Machine-learning estimates, not calculations

rhombohedral NaInS₂(10-14) grown on cubic RbBr(100)
functional: estimated r2SCAN+rVV10
work of separation: 0.28 J/m²

Pt₃Sn(111) on top of TiSi(110)
functional: estimated r2SCAN+rVV10
remark: this method has passed no lab check, and failed one on pairs that react
work of separation: 3.31 J/m²

wurtz-stannite Cu₂HgSiSe₄(010) grown on tetragonal Cs₂HgO₂(101)
functional: estimated r2SCAN+rVV10
work of separation: 0.25 J/m²

Cu(111) on Sc-ended ScB2(11−21) (aluminium diboride structure)
functional: estimated r2SCAN+rVV10
remark: this method has passed no lab check, and failed one on pairs that react
work of separation: 2.43 J/m²

bcc Li(110) grown on hexagonal NiSb(10-10)
functional: estimated r2SCAN+rVV10
work of separation: 1.94 J/m²

P42/mnm MoO2(101) on P4/mmm TiAl(110)
functional: estimated r2SCAN+rVV10
work of separation: 3.14 J/m²

cubic LiCl(100) grown on orthorhombic InS(100)
functional: estimated r2SCAN+rVV10
work of separation: 0.18 J/m²

tetragonal ZrH₂(112) grown on fcc Ac(110)
functional: estimated r2SCAN+rVV10
work of separation: 1.49 J/m²